Estimates, from a fitted model

# ML-estimated elastic constant C11 [gigapascals]; ML-estimated heat of formation [eV per atom]; ML-estimated heat conductivity [W/m·K]
Rb2TeBr2.56Cl3.44 is 21.6 -1.31 0.487
sodium silver chloride (Na0.02Ag0.98Cl) is 60 -0.68 0.76
F6 Se1 is 8.9 -1.62 1.47
HgBr0.06Cl0.94 (I4/mmm, no. 139) is 21.6 -0.67 0.477
intermetallic Ti0.79Ni0.21 (Im-3m, no. 229) is 155 -0.16 8.1
ScFe2Sn is 177 -0.32 10.5
intermetallic Nb0.79Mo0.21 is 278 -0.06 52
intermetallic Ta0.35W0.65 (Im-3m, no. 229) is 421 -0.08 114
dysprosium lanthanum arsenide (Dy0.8La0.2As) is 167 -1.63 2.32
cobalt cadmium fluoride (Co0.02Cd0.98F2) is 175 -2.42 3.57
Mo3P2.9Te4.1 is 151 -0.39 5.3
Ba1 Bi1 Eu1 O6 Ti1 is 218 -2.93 1.89
CsKCl2 is 37.9 -2.28 1.38
lead magnesium niobium oxide (PbMg0.8Nb0.2O3) is 193 -1.94 2.21
H1 O3 Ta1 is 328 -2.47 5.2
Cl12 Rb3 Sb2 Tl3 is 23.2 -1.37 0.347
chromium fluoride (CrF6) (Im-3m, no. 229) is 16.0 -2.01 1.63
intermetallic GdSn2Ru2 is 171 -0.46 16.0
rhenium oxide (Re5O3) is 566 -0.63 29.7
La2Co16.42Ti0.58 is 181 -0.07 14.5
KCl0.8Br0.2 (Fm-3m, no. 225) is 39.0 -2.22 3.60
rubidium magnesium fluoride (Rb3MgF5) is 67 -3.28 1.41
calcium oxide (CaO2) is 199 -2.26 5.5
ruthenium silicide (Ru3Si) is 407 -0.27 18.6